Values estimated by a neural network for materials that may not exist (not simulated directly)

orthorhombic Nb7InGeO7 (Cmcm, no. 63) by ML-DFT-r2SCAN → incompressibility 173 GPa
tetragonal V4MnRu (P4/mmm, no. 123) by ML-DFT-r2SCAN → incompressibility 153 GPa